| crystal | space group | theory | result |
|---|---|---|---|
| Ra2Cu(OH)6 | P21/c | ML-r2SCAN and HSE06 | ε∞ 2.99 |
| F₈Na₂NpPb | Pmmm | ML-HSE06 hybrid DFT | ε∞ 2.45 |
| terbium metaborate | Pbcn | ML-r2SCAN meta-GGA | ε∞ 3.07 |
| Cr₂Na₃S₆Sc | C2/m | ML-r2SCAN meta-GGA | optical dielectric constant calculated with r2SCAN 6.25 |
| CsKH2 | Fm-3m | ML-r2SCAN meta-GGA | optical dielectric constant calculated with r2SCAN 2.81 |
| InLaO₅Sr₂ | Cmc2₁ | ML-HSE06 hybrid DFT | ε∞ 3.77 |
| strontium aluminate | P4₂/mcm | ML-PBE0 | ε∞ 2.75 |
| Cr₃KO₈ | C2/m | ML-HSE06 hybrid DFT | ε∞ 3.56 |